Properties predicted by machine learning for materials that may not exist (not simulated directly)

When V<sub>O</sub>[0] in InO<sub>7</sub>ScZn<sub>4</sub> in P6<sub>3</sub>/mmc, No. 194 (O-rich) is calculated with ML-r²SCAN, the change in total magnetic moment is 0.0 μ_B.
We ran ML-r2SCAN+U on V<sub>Sr</sub>[0] in O<sub>6</sub>PtSr<sub>2</sub>Te in P2<sub>1</sub>/c, No. 14 (Sr-rich) and found that its change in total magnetic moment is 1.0 μ_B.
We ran ML-r2SCAN+U on V<sub>O</sub>[0] in O<sub>2</sub>PbSn in C2/m, No. 12 (O-rich) and found that its change in total magnetic moment is 0.0 μ_B.
When V<sub>Fe</sub>[0] in Fe<sub>11</sub>Ir<sub>5</sub> in Pm-3m, No. 221 (Fe-rich) is calculated with ML-r²SCAN, the change in total magnetic moment is -3.0 μ_B.
We ran ML-r²SCAN on V<sub>Zr</sub>[0] in Ca<sub>6</sub>O<sub>8</sub>Zr in Fm-3m, No. 225 (Zr-rich) and found that its change in total magnetic moment is 1.9 μ_B.
When a neutral Sb vacancy in Hf5CuSb3 in P63/mcm (Sb-rich) is calculated with ML-r²SCAN, the change in total magnetic moment is 0.0 μ_B.
We ran ML-r²SCAN on V<sub>K</sub>[0] in K<sub>4</sub>MoN<sub>3</sub> in P-6m2, No. 187 (K-rich) and found that its change in total magnetic moment is 0.3 μ_B.
We ran ML-r²SCAN on V<sub>N</sub>[0] in La<sub>2</sub>N<sub>3</sub>Si in Cmce, No. 64 (N-rich) and found that its change in total magnetic moment is 0.0 μ_B.
We ran ML-r²SCAN on V<sub>Au</sub>[0] in Au<sub>8</sub>Ba<sub>3</sub>Bi<sub>3</sub> in C2/m, No. 12 (Au-rich) and found that its change in total magnetic moment is 0.0 μ_B.
When V<sub>O</sub>[0] in LaTaO<sub>4</sub> (lanthanum tantalate) in C2/c, No. 15 (O-rich) is calculated with ML-r²SCAN, the change in total magnetic moment is 0.0 μ_B.
When V<sub>Ge</sub>[0] in Co<sub>2</sub>Ge<sub>2</sub>Y in I4/mmm, No. 139 (Ge-rich) is calculated with ML-r²SCAN, the change in total magnetic moment is 0.1 μ_B.
When a neutral Fe vacancy in Fe5Sb2S in I4/mcm (Fe-rich) is calculated with ML-r²SCAN, the change in total magnetic moment is -1.4 μ_B.
We ran ML-r²SCAN on V<sub>O</sub>[0] in O<sub>18</sub>Ru<sub>7</sub>Sr<sub>2</sub> in P-1, No. 2 (O-rich) and found that its change in total magnetic moment is 0.1 μ_B.
We ran ML-r²SCAN on V<sub>P</sub>[0] in CoP (cobalt monophosphide) in Pnma, No. 62 (P-rich) and found that its change in total magnetic moment is -0.8 μ_B.
When V<sub>Fe</sub>[0] in Au<sub>2</sub>FeO<sub>4</sub>Rh in R-3m, No. 166 (Fe-rich) is calculated with ML-r2SCAN+U, the change in total magnetic moment is 4.9 μ_B.
When V<sub>Pt</sub>[0] in AgO<sub>6</sub>Pt<sub>3</sub> in Cmmm, No. 65 (Pt-rich) is calculated with ML-r2SCAN+U, the change in total magnetic moment is 0.0 μ_B.
We ran ML-r²SCAN on Vac<sub>Co</sub>[0] in Co<sub>2</sub>NV<sub>4</sub> in Fd-3m, No. 227 (Co-rich) and found that its change in total magnetic moment is -2.0 μ_B.
When a neutral Zn vacancy in Cs2ZnS2 in Ibam (Zn-rich) is calculated with ML-r2SCAN+rVV10, the change in total magnetic moment is 0.0 μ_B.
We ran ML-r²SCAN on V<sub>Ba</sub>[0] in Ba<sub>3</sub>InNa<sub>4</sub>P<sub>5</sub> in P2, No. 3 (Ba-rich) and found that its change in total magnetic moment is 0.0 μ_B.
When V<sub>Ag</sub>[0] in Ag<sub>2</sub>F<sub>7</sub>GaMg weberite (Ag-rich) is calculated with ML-r²SCAN, the change in total magnetic moment is 1.1 μ_B.
We ran ML-r²SCAN on V<sub>Pd</sub>[0] in Pd<sub>3</sub>W in Fm-3m, No. 225 (Pd-rich) and found that its change in total magnetic moment is 0.0 μ_B.
When V<sub>Rb</sub>[0] in F<sub>7</sub>HIRb in P-1, No. 2 (Rb-rich) is calculated with ML-r²SCAN, the change in total magnetic moment is 1.0 μ_B.
When V<sub>Fe</sub>[0] in CaFeSi in P4/nmm, No. 129 (Fe-rich) is calculated with ML-r2SCAN+rVV10, the change in total magnetic moment is 2.8 μ_B.
When V<sub>O</sub>[0] in CoNbO<sub>6</sub>Sn in P4<sub>2</sub>nm, No. 102 (O-rich) is calculated with ML-r²SCAN, the change in total magnetic moment is 0.0 μ_B.
When V<sub>La</sub>[0] in EuGaLa in I4mm, No. 107 (La-rich) is calculated with ML-r²SCAN, the change in total magnetic moment is 0.3 μ_B.
When V<sub>O</sub>[0] in O<sub>6</sub>Ti<sub>2</sub>Zr in Pbcn, No. 60 (O-rich) is calculated with ML-r2SCAN+U, the change in total magnetic moment is 0.0 μ_B.
We ran ML-r²SCAN on V<sub>La</sub>[0] in BiGd<sub>2</sub>LaO<sub>14</sub>Sn<sub>4</sub> in Imma, No. 74 (La-rich) and found that its change in total magnetic moment is 1.1 μ_B.
We ran ML-r2SCAN+rVV10 on V<sub>Ti</sub>[0] in HfTe<sub>4</sub>Ti in Cmc2<sub>1</sub>, No. 36 (Ti-rich) and found that its change in total magnetic moment is 0.0 μ_B.
When V<sub>Mn</sub>[0] in Mn<sub>2</sub>Si<sub>2</sub>Zr in I4/mmm, No. 139 (Mn-rich) is calculated with ML-r²SCAN, the change in total magnetic moment is -2.8 μ_B.
We ran ML-r²SCAN on V<sub>Cd</sub>[0] in Be<sub>3</sub>CdF<sub>9</sub>Rb in P-6c2, No. 188 (Cd-rich) and found that its change in total magnetic moment is 1.9 μ_B.
When V<sub>Sn</sub>[0] in S<sub>6</sub>Sn<sub>3</sub>Ti in R-3m, No. 166 (Sn-rich) is calculated with ML-r²SCAN, the change in total magnetic moment is 0.0 μ_B.
When Vac<sub>F</sub>[0] in F<sub>6</sub>TiV in R-3, No. 148 (F-rich) is calculated with ML-r2SCAN+U, the change in total magnetic moment is 0.9 μ_B.